Estimates from a network trained on simulations for materials that may not exist (not calculations)

Task: estimate the ML-DFT (r2SCAN) result for Ta4AlV4NiC4 [P4/nmm].
Answer: size of the spin polarisation at Fermi level 0.5 %

Q: What does ML-DFT (r2SCAN) give for the titanium chromium silicide Ti4Cr4Si7 [Pmc21]?
A: The Young's modulus is 278 GPa.

Q: What does ML-r2SCAN+rVV10 give for the cadmium beryllium selenide Cd3BeSe4 [I-42m] (T = 300 K)?
A: The frequency below which heat is carried (50%) is 27.8 cm-1.

Task: estimate the ML-DFT (r2SCAN) result for Cd2Ag4Ge2Se7S [I-4].
Answer: electron mass (along c) 0.091 m_e